Pt3Pd3MnRa in P63/mcm / ML-DFT (r2SCAN) / Debye velocity: 2.11 km s⁻¹
BaCaMgAsP in Cmc21 / ML-r2SCAN+rVV10 / Debye velocity: 3.13 km s⁻¹